Estimated by a model fitted to DFT

Task: estimate the ML-estimated r2SCAN+rVV10 result for Pm-3m HfRu(100) on Im-3m K(100).
Answer: ideal work of separation (W_sep) 1.25 J/m²